Estimated by a model fitted to DFT

When Sr on Zn's site next to Zn on Ga's site in InGaZnO4 in P2/m (an ordered alloy) is calculated with ML-estimated HSE06, the binding energy (positive if they attract) (Sr_Zn(0) + Zn_Ga(-1) → Sr_Zn–Zn_Ga(-1)) is 0.04 eV.
When aluminum replacing a tungsten atom next to gallium substituting for tungsten in bulk 2H-WS2 is calculated with ML-HSE06, the E_B (neutral) is 0.36 eV.
When Co at an interstitial site next to the Sc-on-Hf substitution in m-HfO2 is calculated with ML-predicted HSE06 (remark: shallow levels aren't counted), the thermodynamic charge transition level (0/-1) from the valence band is 4.32 eV.
When a vacancy on the Zn sublattice as a nearest neighbour of substitutional Y on the Zn site in wurtzite ZnO in P63mc is calculated with ML-HSE06, the binding energy (attraction positive) for Y_Zn(+1) + v_Zn(-1) → Y_Zn–v_Zn(0) is 0.95 eV.
When the V_O-Cu_i pair in α-quartz SiO2 is calculated with surrogate HSE06 (remark: shallow levels aren't counted), the transition level above valence band (+1/0) is 5.53 eV.
We ran ML-predicted HSE06 on the nearest-neighbour pair of a vacancy left by a missing O atom and an extra C atom between lattice sites in alpha-Al2O3 and found that its binding energy (Fermi level at mid-gap) is 2.97 eV.
When a nearest-neighbor pair of substitutional Sc on the Si sublattice and N substituting for Si in 4H-SiC is calculated with ML-estimated HSE06 (remark: shallow levels aren't counted), the ε(0/-1) − E_V is 2.39 eV.
When interstitial N paired with Pt substituting for Si at nearest-neighbour distance in diamond cubic Si is calculated with surrogate HSE06, the binding energy evaluated at the valence band's top is 0.87 eV.
When an interstitial N atom paired with substitutional S on the O site at nearest-neighbour distance in hexagonal La2O3 is calculated with ML-HSE06 (remark: shallow levels aren't counted), the energy of the -1/-2 transition below the conduction band bottom is 0.11 eV.
We ran ML-HSE06 on a complex of Ga on the O sublattice and substitutional Ta on the Zr site at nearest-neighbour separation in monoclinic ZrO2 and found that its pair binding energy at total charge +6 is -0.66 eV.
We ran estimated HSE06 on the nearest-neighbour pair of Re on the Ga sublattice and substitutional B on the Ga site in zinc-blende GaAs and found that its binding energy when E_F lies at mid-gap is 0.02 eV.
When a complex of selenium substituting for nitrogen and an extra, interstitial sodium atom in BN in F-43m is calculated with surrogate HSE06 (remark: shallow levels aren't counted), the transition level above valence band (0/-1) is 5.71 eV.
We ran ML-HSE06 on Li substituting for Cd with the W_Cd substitutional defect as its nearest neighbour in zinc-blende CdTe in F-43m (remark: shallow levels aren't counted) and found that its position of the +1/0 level above the VBM is 0.92 eV.
We ran surrogate r2SCAN on mobile interstitial Fe in the +3 charge state in bulk 2H-WSe2 and found that its energy barrier for diffusion (excluding formation) is 1.16 eV.
We ran surrogate HSE06 on a nearest-neighbor pair of interstitial oxygen and a F_N substitution in Si2N2O in Cmc21 (remark: shallow levels aren't counted) and found that its ε(+2/+1) referenced to the valence band edge is 0.14 eV.
When the first-neighbour pair formed by the O interstitial and S occupying one O site in beta-Ga2O3 is calculated with surrogate HSE06 (remark: shallow levels aren't counted), the position of the +4/+2 level above the VBM is 1.24 eV.
When a copper interstitial beside an Au_Ge substitution in SiGe, ordered as zinc blende (the real alloy is random) is calculated with ML-predicted HSE06, the binding energy (positive if they attract) (between neutral defects) is 1.51 eV.
When the H interstitial next to the Sn-on-Hf substitution in HfSiO4 in I41/amd is calculated with ML-predicted HSE06, the binding energy (positive if they attract) (between neutral defects) is 1.52 eV.
We ran ML-predicted r2SCAN on Ba_Ta with a neighbouring V_Ta in TaC (rock-salt) and found that its migration barrier is 4.73 eV.
When Mg on Ga's site next to Si on P's site in zinc-blende GaP is calculated with ML-HSE06 (remark: shallow levels aren't counted), the transition level above valence band (0/-1) is 0.17 eV.
We ran surrogate HSE06 on F on N's site next to interstitial Ga in wurtzite GaN in P63mc and found that its binding energy, neutral complex from neutral partners is 1.93 eV.
When Zn_Ti–V_Ti pair [-6] in TiO2 (anatase) is calculated with surrogate HSE06, the long-range migration barrier is 2.06 eV.
We ran surrogate HSE06 on a complex of Ag on the Sn site and Ga at a Sn site in tetragonal rutile SnO2 and found that its binding energy (positive if they attract) (Ag_Sn(-2) + Ga_Sn(-1) → Ag_Sn–Ga_Sn(-3)) is -0.32 eV.
We ran ML-HSE06 on a single N atom replacing Al paired with a single N interstitial at nearest-neighbour distance in wurtzite AlN (remark: shallow levels aren't counted) and found that its +1/0 charge-state transition energy above the VBM is 2.21 eV.